Estimates, from a fitted model

Columns: ML-estimated ΔH_f [eV/atom]; ML-estimated Debye temperature Θ_D [K]; ML-estimated Young modulus [GPa]; ML-estimated thermal conductivity λ [W/(m K)]; ML-estimated shear modulus [GPa]
TaF2: -2.29 284 97 5.0 37.2
Ru2Ca: -0.05 287 127 17.6 46.6
Ag3SbO3: -0.70 164 32.2 0.67 12.1
NbBa3O5: -3.10 303 103 1.31 39.6
BrFe2O4Sm: -2.26 355 104 4.01 40.2
BiS0.7Se0.3I: -0.39 133 30.6 0.61 12.2
InBe6SbAs4: -0.21 396 122 9.8 51
TlKI4: -0.77 94.2 12.4 0.358 4.79
RbCs4O3: -1.21 121 18.9 0.91 7.0
WScN3: -1.01 411 172 9.8 67
NbPrSi3: -0.71 445 204 9.9 84
Cr2EuO4: -2.72 450 173 4.55 69
Ni0.7Fe0.3Cl2: -1.09 222 34.6 2.78 13.2
InSeI7: -0.23 104 14.0 0.499 5.4
FeH4Se2NO8: -0.94 320 44.4 1.68 17.3
CoGa2 (#70): -0.25 404 179 29.7 70
CrTeO5: -1.52 468 151 7.3 61
Pd4NiCo8Al6: -0.47 386 186 29.6 68
Eu4Se7: -1.84 209 68 1.39 26.9
Ta4O7: -2.75 456 264 4.09 102
SiSe2P2O2F2 (#13): -1.69 184 18.7 1.87 7.7
ISb2: -0.11 150 31.6 1.13 12.3
La3K6PI18: -1.48 115 15.8 0.408 6.2
Ce5N3: -1.36 279 112 10.1 44.1
O2MnSn: -1.70 317 77 3.24 31.2
Rh2Ti: -0.62 362 238 16.5 86
Co1.47Ni1.53V2O8: -1.90 484 140 3.45 53
SrKF3 (#14): -3.70 332 56 2.75 22.3
V3P (Pm-3n): -0.70 565 301 12.8 114
pentacopper silicide: -0.07 367 157 66 55
W3K2CS9: -0.73 192 36.2 1.52 14.3
RuBr4: -0.39 128 18.1 1.35 6.8